These calculated values have been blurred a little, so none is exact

Calculations on the hydrogen–palladium complex (H(i)–Pd(Si)) in diamond cubic Si (space group Fd-3m, No. 227) with approximate HSE06 hybrid DFT yield a pair binding energy (neutral pair from neutral constituents, positive = bound) of 1.48 eV.